Compound	Symmetry	Functional	Remark	ω_max(Γ) [cm-1]
NaAg3RuF12	No. 9	ML-DFT-r2SCAN	without LO-TO splitting	607
LiAlSi3C4	No. 186	ML-DFT-r2SCAN	without LO-TO splitting	942
LiTlSeO4	No. 173	ML-DFT-r2SCAN	without LO-TO splitting	900
Gd3GeAu3S8	No. 120	ML-r2SCAN+rVV10	without LO-TO splitting	399
GaGeSb	No. 44	ML-DFT-r2SCAN	without LO-TO splitting	253
AcZrNbS6	No. 149	ML-PBE0	without LO-TO splitting	355
La4GeC18	No. 216	ML-DFT-r2SCAN	without LO-TO splitting	1962
CsRb2VSe3S	No. 62	ML-DFT-r2SCAN	without LO-TO splitting	471
HfTi4C5	No. 166	ML-DFT-r2SCAN	without LO-TO splitting	721
LiTlO2	No. 33	ML-DFT-r2SCAN	without LO-TO splitting	582
Cu2SiO4	No. 139	ML-DFT-r2SCAN	without LO-TO splitting	973
La2Gd2Cu2SrO10	No. 2	ML-r2SCAN+U	without LO-TO splitting	636
Nb5V2P3O25	No. 15	ML-r2SCANh	without LO-TO splitting	1184
TiTeS	No. 156	ML-DFT-r2SCAN	without LO-TO splitting	340
TiAlGaCu2Ag2O8	No. 7	ML-DFT-r2SCAN	without LO-TO splitting	768
K3NaV3O6F7	No. 2	ML-DFT-r2SCAN	without LO-TO splitting	1017